Learned estimates of DFT results (not first-principles results):

ML-HSE06 + spin-orbit coupling gives the interface of AlGaN (Al content 75%) with InAlN (In content 37.5%), strained to AlN (0001) (remark: this method failed a lab check) a CBO (second layer − the first layer) of -1.4 eV.
ML-r²SCAN+rVV10 predicts that the Sb₂I₃ bilayer (remark: this method failed a lab check) has a work of separation W_sep of 0.22 J m⁻².
ML-HSE06 predicts that a N atom occupying an O lattice site in magnesium molybdate (MgMoO₄) (space group C2/m) (remark: further charges may be stable) has a (0/-) defect level above the top of the valence band of 1.9 eV.
ML-r²SCAN+rVV10 predicts that the scandium monoselenide (100) (Fm-3m)/silicon carbide (100) (F-43m) interface, lattice match 2 (remark: this method failed a lab check) has a W_sep of 3.3 J m⁻².
ML-r²SCAN gives thulium gold oxide (TmAuO₂) (space group R-3m) an enthalpy of formation of -2.5 eV atom⁻¹.
ML-HSE06 + spin-orbit coupling gives Al0.5Ga0.5P/In0.375Al0.625As0.4375P0.5625 on GaP(001) (remark: this method failed a lab check) a CBO (second layer − the first layer) of -0.2 eV.
ML-r²SCAN+rVV10 gives melt-quenched amorphous 65.1SiO₂-12Al₂O₃-8.4B₂O₃-14.5TiO₂ (mol%) (remark: a learned potential made the glass) a formation energy of -3.0 eV atom⁻¹.
ML-r²SCAN predicts that crystalline Hf3WN4 on amorphous Al2O3 (remark: a learned potential made the glass) has an unrelaxed work of separation of 1.1 J m⁻².
ML-r²SCAN gives NiGePb₃ (space group P2₁/m) a modulus of rigidity of 13 GPa.
ML-r²SCAN predicts that Lu₂VNiGeRu₃ (space group P4/nmm) has an estimated energy band gap of 0.0 eV.
ML-r²SCAN+rVV10 gives CsCuPS₃ (space group P2₁/c) a modulus of rigidity of 10 GPa.
ML-HSE06 + spin-orbit coupling predicts that the interface of In₀.₃₁₂₅Al₀.₆₈₇₅As₀.₁₈₇₅P₀.₈₁₂₅ with SiGe (Ge content 12.5%), strained to Ge (110) (remark: this method failed a lab check) has a VBO (first layer − the second layer) of -0.7 eV.
ML-r²SCAN+rVV10 on a learned potential's paths gives Cu vacancy migration in aluminum copper sulfide (AlCu₃S₃) (space group P-4m2) (ion charge: 1, path: the easiest) a barrier height for migration of 0.4 eV.
ML-r²SCAN+rVV10 gives SrCaTe2 (space group R-3m) a hole eff. mass of 0.6 m_0.
ML-r²SCAN+rVV10 with HSE06 band edges gives a vanadium(110) contact to monolayer gallium(II) sulfide (remark: this method failed a lab check) an Ec − EF at the interface of 1.5 eV.
ML-G0W0 with spin-orbit coupling predicts that SbAs₃Se₄ (space group C2) has an estimated energy band gap of 1.4 eV.
ML-r²SCAN gives Mg2MnLa2O6 (space group C2/m) (remark: without LO-TO splitting) a top zone-centre optical mode of 587 cm-1.
ML-r²SCAN predicts that yttrium gold sulfide (YAuS₂) (space group P2/m) has a CBM effective mass of 0.4 m_0.
ML-r²SCAN predicts that the Ca-In-Pb compound Ca₂InPb (space group Fm-3m) has an estimated energy band gap of 0.0 eV.
ML-r²SCAN predicts that a neutral vacancy on the N sublattice in zirconium titanium nitride (ZrTi₄N₆) (space group Cmcm) (N-rich) has an energy of formation of 2.7 eV.
ML-r²SCAN+rVV10 predicts that amorphous Al76Ta24 oxynitride with 9% N (remark: a learned potential made the glass) has a formation energy of -3.0 eV atom⁻¹.
ML-r²SCAN+rVV10 with HSE06 band edges gives Fm-3m Li2Se(110) on Fm-3m NaCl(100) a VBO (film − the substrate) of 2.8 eV.
ML-r²SCAN predicts that UMg3Ir4 (space group P4/mmm) has a modulus of rigidity of 66 GPa.
ML-r²SCAN predicts that a neutral Se vacancy in Dy2BaSe4 (space group Fd-3m) (Se-rich) has an energy of formation of 4.7 eV.
an ML model of a dielectric-dependent hybrid + spin-orbit coupling predicts that the interface of β-AlIn₀.₂₅Ga₀.₇₅O₃ with β-Al₁.₂₅In₀.₅Ga₀.₂₅O₃, strained to β-Ga₂O₃ (−201) (remark: this method failed a lab check) has a VBO (first layer − the second layer) of -0.2 eV.
ML-r²SCAN+rVV10 with HSE06 band edges predicts that a zirconium silicon sulfide contact to monolayer gallium selenide (remark: this method failed a lab check) has an Ec − EF at the interface of 1.5 eV.
ML-r²SCAN with HSE06 band edges gives the 6H-SiC(0001)/zirconium trialuminide interface (remark: this method failed a lab check) an Ec − EF at the interface of 0.9 eV.
ML-r²SCAN+rVV10 predicts that the strontium chloride (111) (Fm-3m)/hafnium triselenide (001) (P2₁/m) interface (remark: this method failed a lab check) has a W_sep of 0.2 J m⁻².
ML-HSE06 + spin-orbit coupling gives the interface of indium phosphide with InAsP (P content 37.5%), strained to GaSb (001) (remark: this method failed a lab check) a VBO (first layer − the second layer) of -0.2 eV.
ML-HSE06, on the structure from r²SCAN+U gives zinc vanadium oxide (ZnVO₃) (space group P-1) an electronic contribution to the dielectric constant of 5.0.
ML-r²SCAN gives largely disordered Cr3Ca on amorphous Al2O3 (remark: a learned potential made the glass; this method failed a lab check) an effective workfunction Φ_eff of 3.3 eV.
ML-r²SCAN gives aluminum hafnium oxide (AlHf₉O₂₀) (space group P-3m1) a ħω_p of 1.0 eV.